Machine-learning estimates for known or invented materials (not simulated directly)

tetragonal AlSmSF₄ (0 0 1) in P4̄2m / ML-r²SCAN+rVV10 (remark: 4f levels left out) / ionization potential: 7.32 eV